Estimates, from a fitted model

# ML-estimated modulus of rigidity [GPa]
P0.99Bi0.01: 21
Cu2HfSe4: 19
Cs0.95Rb0.05CaF3: 28
Be2EuSb2: 34
Mo0.24Pt2.76 [Immm]: 73
Bi2S3O9: 21
CSF3: 4.5
CrAu3F12: 9
AuCo4Lu: 59
MgLiF3: 52
Ge4N: 42
Mo2Yb: 46
PrNaSiSe4: 16
NbVPd2: 80
Mg0.01Li0.99: 3.7
Na0.9K0.1Br: 11
Y4Cd2Ni2Ge5: 51
IrS2O8: 23
Ca0.04Y0.96CrO3: 110
LaAl0.14Ni4.86: 60
Ge2N2S: 51
SrAsO3: 34
CsMgF3 (caesium magnesium fluoride): 27
MoVTa: 68
CaBi0.2Sb0.8Au: 26
Ca2GeSnO6 [Fm-3m]: 100
Cr0.24Re0.76O2: 110
Zr2SiC [P63/mmc]: 100
FeNbRe: 110
SmNaO2: 53
Ba4Ta2S9 [P-3c1]: 19
Na4MnCrO6: 39